* Ca2YAgAu2In3 (Amm2): ML-r²SCAN elastic constant (C12) 59 GPa
* Ba2Nb3InCu2Sn7 (Cm): ML-r²SCAN bulk over shear modulus 1.86
* Ca2Fe2Si2C (C2/m): ML-r²SCAN resistivity times mean free path along worst axis 60 ×10⁻¹⁶ Ω m²
* K5AsS4Br2 (Amm2): ML-r2SCAN shifted to the HSE06 gap refractive index at long wavelengths 1.79
* AgCu2VSe4 (Ama2), at 300 K: ML-r2SCAN+rVV10 lattice thermal conductivity 1.94 W/(m K)
* CoGa4B2O10 (C2/m), at 300 K: ML-r2SCAN+U frequency below which heat is carried (50%) 79.0 cm-1
* Tl2MoSe4 (P21/c): ML-HSE06 volume 30.8 Å³ per atom
* scandium oxide fluoride (Pmmn), at 300 K: ML-r2SCAN+rVV10 lattice thermal diffusivity 4.5 mm²/s
* MgTaFeNiO3F6 (P-1): ML-r2SCAN+U distance to the next conduction band of its spin 0.03 eV
* Ba3Ca3As4P2 (P-62m): ML-r2SCAN+rVV10 mean phonon frequency 141 cm-1
* Rb2AgF4 (P-4c2): ML-r2SCAN shifted to the HSE06 gap efficiency of an ideal solar cell 0.5 μm thick by direct absorption 3.0 %
* Cu6OsGa (Fm-3m): ML-r²SCAN lead of parallel spins over the best other order -2 meV per magnetic atom